Surrogate-model predictions

## Pb(001) on KTaO3(110) (cubic perovskite structure)
ML-predicted r²SCAN+rVV10 results
remark: this method failed a lab check: a work of adhesion's change between two substrates
interface separation energy: 0.43 J/m^2

## Cmcm YSi(010) on Immm V3B4(001)
ML-predicted r²SCAN+rVV10 results
work of separation per unit area: 2.54 J/m^2

## orthorhombic TlF(100) on tetragonal Bi$_2$O$_2$Se(112)
ML-predicted r²SCAN+rVV10 results
work of separation per unit area: 0.34 J/m^2

## FeB-type ZrGe(110) on bct In(110)
ML-predicted r²SCAN+rVV10 results
work of separation per unit area: 1.58 J/m^2

## foordite SnNb$_2$O$_6$(100) on orthorhombic RbO(011)
ML-predicted r²SCAN+rVV10 results
work of separation per unit area: 0.47 J/m^2

## P63/mmc Ti3Al(10-10) on Fm-3m Li2O(111)
ML-predicted r²SCAN+rVV10 results
remark: this method failed a lab check: work of separation
work of separation per unit area: 1.25 J/m^2

## hexagonal Hf(10-10) on orthorhombic Sr$_2$Ge(001)
ML-predicted r²SCAN+rVV10 results
remark: this method failed a lab check: work of separation
work of separation per unit area: 1.65 J/m^2

## cubic LiBr(100) on orthorhombic BaB$_2$Se$_6$(001)
ML-predicted r²SCAN+rVV10 results
work of separation per unit area: 0.22 J/m^2